This document contains no calculations or measurements, only machine-learned estimates of what each named method would give. Some random noise has been added.

The E_bind (neutral defects, > 0 is attractive) that ML-HSE06 assigns to C substituting for Si paired with P substituting for Ge in zinc blende SiGe (chemically ordered alloy) is 0.3 eV.
The entry for a fluorine substitutional on oxygen adjacent to a chlorine substitutional on oxygen (F_O–Cl_O) in α-quartz germanium oxide records the ML-HSE06 E_b (energy cost of separating the pair) for neutral pair from neutral constituents as about 0.7 eV.
For Ca on Mo's site next to interstitial H in 2H-MoS2 (P63/mmc), the ML-HSE06 pairing energy for neutral pair from neutral constituents (positive = bound) is 1.42 eV.
The ML-HSE06 value of the E_bind (neutral pair from neutral constituents, energy cost of separating the pair) for a complex of interstitial vanadium and Ge at the Si position in 4H-carborundum is 1.1 eV.
